Estimated by a model fitted to DFT

{"formula": "tetragonal Cr5B3(001)/tetragonal Si3Ge(110) [diamond structure (100)] interface", "xc": "ML-estimated r2SCAN+rVV10", "remark": "this method failed a lab check: work of separation", "ideal work of separation [J m⁻²]": 4.64}
{"formula": "Pm-3m VTc(111) on P-3m1 SrZn2P2(0001)", "xc": "ML-estimated r2SCAN+rVV10", "remark": "this method failed a lab check: work of separation", "ideal work of separation [J m⁻²]": 3.27}
{"formula": "tetragonal Zr9S2(001)/cubic Sc3InN(100) interface", "xc": "ML-estimated r2SCAN+rVV10", "ideal work of separation [J m⁻²]": 2.76}
{"formula": "hexagonal ZrTe(10-10)/hexagonal PtSn(10-11) interface", "xc": "ML-estimated r2SCAN+rVV10", "ideal work of separation [J m⁻²]": 1.19}
{"formula": "orthorhombic Pt2Ge3(001)/cubic CuBr(110) interface", "xc": "ML-estimated r2SCAN+rVV10", "remark": "this method failed a lab check: work of separation", "ideal work of separation [J m⁻²]": 0.69}
{"formula": "cubic Pt(111)/orthorhombic TlF(100) interface", "xc": "ML-estimated r2SCAN+rVV10", "remark": "this method failed a lab check: work of separation", "ideal work of separation [J m⁻²]": 1.04}
{"formula": "cubic ErMg(111)/cubic Ca(111) interface", "xc": "ML-estimated r2SCAN+rVV10", "ideal work of separation [J m⁻²]": 1.5}
{"formula": "trigonal SrMg2N2(10-11)/trigonal Ge2As2Te5(0001) interface", "xc": "ML-estimated r2SCAN+rVV10", "ideal work of separation [J m⁻²]": 0.54}
{"formula": "cubic PtSn2(110)/cubic DyH2(110) interface", "xc": "ML-estimated r2SCAN+rVV10", "ideal work of separation [J m⁻²]": 1.44}
{"formula": "rhombohedral B(11-20)/orthorhombic P2O5(100) interface", "xc": "ML-estimated r2SCAN+rVV10", "ideal work of separation [J m⁻²]": 1.25}
{"formula": "cubic Au(111)/rhombohedral MgAl2Se4(0001) interface", "xc": "ML-estimated r2SCAN+rVV10", "remark": "this method failed a lab check: work of separation", "ideal work of separation [J m⁻²]": 0.44}
{"formula": "rhombohedral LaAlO3(10-14)/orthorhombic Ca3Ti2O7(100) interface", "xc": "ML-estimated r2SCAN+rVV10", "ideal work of separation [J m⁻²]": 0.85}
{"formula": "cubic YPt3(110)/orthorhombic HfSi2(010) interface", "xc": "ML-estimated r2SCAN+rVV10", "ideal work of separation [J m⁻²]": 4.37}
{"formula": "cubic Ta(110)/trigonal SrMg2Sb2(0001) interface", "xc": "ML-estimated r2SCAN+rVV10", "remark": "this method failed a lab check: work of separation", "ideal work of separation [J m⁻²]": 1.66}
{"formula": "F-43m AlAs(110) on I-42d ZnGeAs2(101)", "xc": "ML-estimated r2SCAN+rVV10", "ideal work of separation [J m⁻²]": 0.93}
{"formula": "tetragonal Ta5Si3(110)/orthorhombic W2C(010) interface", "xc": "ML-estimated r2SCAN+rVV10", "ideal work of separation [J m⁻²]": 6.2}
{"formula": "hexagonal Ti2GaN(0001)/trigonal Hf2N2S(0001) interface", "xc": "ML-estimated r2SCAN+rVV10", "remark": "this method failed a lab check: work of separation", "ideal work of separation [J m⁻²]": 3.48}
{"formula": "cubic LaSb(100)/cubic Mo3Al2C(100) interface", "xc": "ML-estimated r2SCAN+rVV10", "ideal work of separation [J m⁻²]": 2.28}
{"formula": "cubic HoTe(100)/trigonal Sm2O2Se(01-11) interface", "xc": "ML-estimated r2SCAN+rVV10", "remark": "this method failed a lab check: work of separation", "ideal work of separation [J m⁻²]": 0.86}
{"formula": "I41/a CaWO4(101) on I4/mmm Sr2ZnN2(110)", "xc": "ML-estimated r2SCAN+rVV10", "ideal work of separation [J m⁻²]": 1.23}
{"formula": "orthorhombic Au2O3(010)/tetragonal ZnSiAs2(110) interface", "xc": "ML-estimated r2SCAN+rVV10", "ideal work of separation [J m⁻²]": 3.06}
{"formula": "Nb(110) in contact with TaSi2(0001) (C40 type)", "xc": "ML-estimated r2SCAN+rVV10", "remark": "this method has passed no lab check, and failed one on pairs that react", "ideal work of separation [J m⁻²]": 4.83}
{"formula": "tetragonal IrO2(100)/hexagonal ZnO(10-10) interface", "xc": "ML-estimated r2SCAN+rVV10", "remark": "this method failed a lab check: work of separation", "ideal work of separation [J m⁻²]": 1.16}
{"formula": "orthorhombic BaZnOS(001)/orthorhombic InS(010) interface", "xc": "ML-estimated r2SCAN+rVV10", "ideal work of separation [J m⁻²]": 0.82}
{"formula": "tetragonal Nb5Te4(100)/hexagonal YB2(10-10) interface", "xc": "ML-estimated r2SCAN+rVV10", "ideal work of separation [J m⁻²]": 1.6}
{"formula": "CuAu(101) in contact with Ti-terminated PbTiO3(100) (tetragonal perovskite type)", "xc": "ML-estimated r2SCAN+rVV10", "remark": "this method failed a lab check: a work of adhesion's change between two substrates", "ideal work of separation [J m⁻²]": 0.97}
{"formula": "hexagonal LaCu2(10-11)/monoclinic Nb6C5(110) interface", "xc": "ML-estimated r2SCAN+rVV10", "ideal work of separation [J m⁻²]": 2.9}
{"formula": "cubic TiC(100)/hexagonal BaNiO3(11-20) interface", "xc": "ML-estimated r2SCAN+rVV10", "remark": "this method failed a lab check: work of separation", "ideal work of separation [J m⁻²]": 1.39}
{"formula": "cubic Pd3Sn(111)/cubic LuPd(110) interface", "xc": "ML-estimated r2SCAN+rVV10", "ideal work of separation [J m⁻²]": 3.08}
{"formula": "hexagonal Ni3N(0001)/orthorhombic Nb2B3(111) interface", "xc": "ML-estimated r2SCAN+rVV10", "ideal work of separation [J m⁻²]": 4.51}
{"formula": "Pm-3m TiIr3(100) on Fd-3m Ti2C(100)", "xc": "ML-estimated r2SCAN+rVV10", "ideal work of separation [J m⁻²]": 4.96}
{"formula": "C2/m Pt3Si(11-1) on P6/mmm ZrB2(10-11)", "xc": "ML-estimated r2SCAN+rVV10", "ideal work of separation [J m⁻²]": 3.7}